Calculated results with some random noise added

With approximate HSE06 hybrid DFT, we obtain for substitutional carbon on the oxygen site next to substitutional yttrium on the hafnium site in ferroelectric orthorhombic hafnium(IV) oxide a (2−/3−) triple acceptor level above the valence band of 4.48 eV. Calculations on substitutional nitrogen on the oxygen site next to substitutional nitrogen on the oxygen site in zircon-type hafnium(IV) silicate with approximate HSE06 hybrid DFT yield a (+/0) donor level above the valence band of 2.65 eV. With approximate HSE06 hybrid DFT, we obtain for substitutional carbon on the nitrogen site next to substitutional oxygen on the nitrogen site in boron nitride (BN) (F-43m, No. 216) (remark: at or just beyond a band edge in HSE06) a (0/2−) transition level above the valence band of 6.03 eV. Calculations on substitutional magnesium on the indium site in bixbyite diindium trioxide with approximate HSE06 hybrid DFT (remark: the host may rearrange around Mg_In(+1)) yield a (+/0) donor level above the valence band of 0.23 eV. With approximate HSE06 hybrid DFT, we obtain for substitutional lanthanum on the zirconium site next to the fluorine interstitial in baddeleyite (zirconium(IV) oxide) (remark: La_Zr–F_i(+1) can rearrange into a lower defect; the host may rearrange around La_Zr–F_i(+1); a lower state of La_Zr–F_i(+1) may be missing; the host may rearrange around La_Zr–F_i(0)) a (+/0) donor level above the valence band of 0.54 eV. With approximate HSE06 hybrid DFT, we obtain for the hydrogen interstitial next to the hydrogen interstitial in cubic yttrium sesquioxide (Ia-3, No. 206) a (2+/0) transition level above the valence band of 2.91 eV.